Estimated by a model fitted to DFT

| crystal | symmetry | system | theory | result |
|---|---|---|---|---|
| tetragonal SrTiO3 | I4/mcm | Ga on Ti's site next to N on O's site | surrogate HSE06 hybrid DFT | Eb (Ga_Ti (q = -1) + N_O (q = +7) → (Ga_Ti-N_O) (q = +6), positive = bound) 0.87 eV |
| C | Fd-3m | vanadium (V, which isn't a vacancy) on C's site next to a vacancy of C | estimated HSE06 hybrid DFT | Eb (neutral defects, positive = bound) 8.37 eV |
| β-silicon nitride | P6₃/m | As_N–Ti_Si | estimated HSE06 hybrid DFT | Eb (Fermi level at the valence band maximum, positive = bound) 1.32 eV |
| α-quartz silica | P3₂21 | C_O–Va_Si | ML-predicted HSE06 hybrid DFT | Eb (neutral defects, positive = bound) 6.77 eV |
| bixbyite indium oxide | Ia3̄ | Cl_O–N_O | ML-estimated HSE06 hybrid DFT | Eb (neutral defects, positive = bound) 1.27 eV |
| 3C-silicon carbide | - | P_Si–Sc_C | surrogate HSE06 hybrid DFT | Eb (P_Si (q = +1) + Sc_C (q = -1) → (P_Si-Sc_C) (q = 0), positive = bound) 1.49 eV |
| hafnium oxide | Pca2₁ | As_Hf–Oᵢ | ML-estimated HSE06 hybrid DFT | Eb (As_Hf (q = +1) + Oᵢ (q = +1) → (As_Hf-Oᵢ) (q = +2), positive = bound) 0.4 eV |
| HZO | Pc | B_Hf–Sc_Zr, ordered alloy | ML-predicted HSE06 hybrid DFT | Eb (B_Hf (q = -1) + Sc_Zr (q = -1) → (B_Hf-Sc_Zr) (q = -2), positive = bound) 0.03 eV |
| rutile GeO2 | P42/mnm | Nb on Ge's site next to Y on Ge's site | surrogate HSE06 hybrid DFT | Eb (Fermi level at the valence band maximum, positive = bound) 0.18 eV |
| zincblende gallium arsenide | - | O_As–Ti_Ga | ML-predicted HSE06 hybrid DFT | Eb (O_As (q = 0) + Ti_Ga (q = 0) → (O_As-Ti_Ga) (q = 0), positive = bound) 0.94 eV |
| monoclinic ZrO2 | P21/c | Cl on O's site next to interstitial Cu | surrogate HSE06 hybrid DFT | Eb (Fermi level in the middle of the gap, positive = bound) 0.2 eV |
| 2H-tungsten diselenide | - | Ca_W–Naᵢ | ML-estimated HSE06 hybrid DFT | Eb (neutral defects, positive = bound) 1.75 eV |
| disilicon dinitride oxide | Cmc2₁ | N_O–Cuᵢ | ML-estimated HSE06 hybrid DFT | Eb (Fermi level at the valence band maximum, positive = bound) 0.31 eV |
| zincblende gallium antimonide | - | Va_Sb–Oᵢ | surrogate HSE06 hybrid DFT | Eb (Fermi level in the middle of the gap, positive = bound) 1.39 eV |
| zincblende indium phosphide | - | Na_In–Naᵢ | ML-estimated HSE06 hybrid DFT | Eb (Na_In (q = -1) + Naᵢ (q = +1) → (Na_In-Naᵢ) (q = 0), positive = bound) 0.62 eV |
| 2H-molybdenum disulfide | - | La_Mo–P_S | estimated HSE06 hybrid DFT | Eb (La_Mo (q = +1) + P_S (q = -1) + h⁺ → (La_Mo-P_S) (q = +1), positive = bound) 1.16 eV |